Surrogate-model predictions for possibly hypothetical materials (not first-principles results)

| formula | space group | method | remark | estimated energy gap [eV] |
|---|---|---|---|---|
| orthorhombic Tb3TiS6 | Pnnm | ML-r²SCAN | 4f levels left out | 0.18 |